Predictions of a model fitted to DFT for possibly hypothetical materials

1. ordered Zr0.5Ti0.5B (No. 38): ML-r²SCAN shear modulus 158 GPa
2. NaCrBO3(OH) (No. 9): ML-r2SCAN+U shear modulus 83 GPa
3. HfMoSi (No. 62): ML-r²SCAN shear modulus 113 GPa
4. Pd6HgAl (No. 225): ML-r²SCAN shear modulus 35.7 GPa